Machine-learning estimates for possibly hypothetical materials (not calculations)

Task: estimate the ML-r2SCAN result for Ca₃Ga₅Sn₄Ru₄Pt₂ [Immm].
Answer: interband part of Im ε(ω) at a photon energy of 0.75 eV 35.3

Task: estimate the ML-r2SCAN result for Pd5Al2Ga2 [P-1].
Answer: interband part of Im ε(ω) at a photon energy of 0.75 eV 41.6

Q: What does ML-r2SCAN give for Al8In3Ni20Au [Pbam]?
A: The interband part of Im ε(ω) at a photon energy of 0.75 eV is 62.

Task: estimate the ML-r2SCAN result for Sr₃Ni₂Ga₄ [C2/m].
Answer: interband part of Im ε(ω) at a photon energy of 0.75 eV 41.2

Task: estimate the ML-r2SCAN result for Y2AuIn2 [P4/mbm].
Answer: interband part of Im ε(ω) at a photon energy of 0.75 eV 31.5

Q: What does ML-r2SCAN give for Y₃In₃Sn₁₄Sb₃Rh [Cmmm]?
A: The interband part of Im ε(ω) at a photon energy of 0.75 eV is 80.

Q: What does ML-r2SCAN give for Sn₂Ni₅Ag₅ [Pmmm]?
A: The interband part of Im ε(ω) at a photon energy of 0.75 eV is 48.6.

Q: What does ML-r2SCAN give for SrLa₂Ga₆FeNi₂ [R3]?
A: The interband part of Im ε(ω) at a photon energy of 0.75 eV is 45.2.